ML-DFT-HSE06 gives a (102)-oriented bismuthyl bromide surface in P4/nmm, no. 129 (from the bulk band edges) an IP of 7.13 eV.
ML-r2SCAN+rVV10 gives Ag₂SiS₃ (001) with a Li₃Sb (100) overlayer (remark: this method failed a lab check) an interfacial work of separation of 1.03 J/m².
ML-r2SCAN with hybrid band edges gives amorphous Y0.6La0.4O1.8Ho0.2 on GaN (remark: a learned potential made the glass; this method failed a lab check; 4f levels left out) a conduction band offset E_c(Y₀.₆La₀.₄O₁.₈Ho₀.₂) − E_c(GaN) of 1.54 eV.
ML-DFT-r2SCAN gives Si in the Ni matrix (T = 600 K) a grain boundary segregation free energy of -0.40 eV.